Surrogate-model predictions

## Pm-3m NiAl(110) on top of Pmmm KAuO₂(010)
estimated r2SCAN+rVV10 results
remark: this method failed a lab check: work of separation
ideal work of separation: 0.34 J m⁻²

## Pnma SrTa₂O₆(100) on top of Fm-3m MgS(100)
estimated r2SCAN+rVV10 results
ideal work of separation: 0.84 J m⁻²

## I4/mmm TiAl₃(101) on top of Pm-3m VTc(110)
estimated r2SCAN+rVV10 results
ideal work of separation: 4.07 J m⁻²

## Pm-3m RuAl(110) on P4/mbm Mo3B2(201)
estimated r2SCAN+rVV10 results
ideal work of separation: 5.17 J m⁻²

## Fd-3m MgAl₂O₄(111) on top of I4₁/amd LuPO₄(110)
estimated r2SCAN+rVV10 results
ideal work of separation: 1.73 J m⁻²

## Pm-3m Cu₃Au(110) on top of P6₃/mmc Ti₃AlC₂(0001)
estimated r2SCAN+rVV10 results
ideal work of separation: 3.95 J m⁻²

## P63/mmc C(0001) on Pm-3m HfRu(110)
estimated r2SCAN+rVV10 results
ideal work of separation: 1.01 J m⁻²

## P2₁2₁2₁ As₂O₅(101) on top of R-3c GaF₃(0001)
estimated r2SCAN+rVV10 results
ideal work of separation: 0.57 J m⁻²

## Ce(111) on top of B-terminated AlB₂(0001)
estimated r2SCAN+rVV10 results
remark: this method has passed no lab check, and failed one on pairs that react
ideal work of separation: 3.95 J m⁻²

## Fm-3m Co₂MnSi(110) on top of Cmc2₁ Bi₂SiO₅(100)
estimated r2SCAN+rVV10 results
remark: this method failed a lab check: work of separation
ideal work of separation: 1.75 J m⁻²

## P4₂/n Zr₃Ge(100) on top of Pmc2₁ AlInN₂(100) [wurtzite (11-20)]
estimated r2SCAN+rVV10 results
remark: this method failed a lab check: work of separation
ideal work of separation: 3.8 J m⁻²

## Ibam SiSe2(110) on I4/mmm Ba2ZrO4(001)
estimated r2SCAN+rVV10 results
ideal work of separation: 0.25 J m⁻²

## Fm-3m Yb(111) on top of R-3m Sb₂Te₂Se(0001)
estimated r2SCAN+rVV10 results
remark: this method failed a lab check: work of separation
ideal work of separation: 1.72 J m⁻²

## P-6m2 MoP(0001) on top of P4/nmm LaOF(101)
estimated r2SCAN+rVV10 results
remark: this method failed a lab check: work of separation
ideal work of separation: 1.27 J m⁻²

## P6₃/mmc MoS₂(0001) on top of P6₃/mmc LiO(0001)
estimated r2SCAN+rVV10 results
ideal work of separation: 0.48 J m⁻²

## P-421c Pd4Se(001) on Fm-3m NaI(100)
estimated r2SCAN+rVV10 results
remark: this method failed a lab check: work of separation
ideal work of separation: 0.87 J m⁻²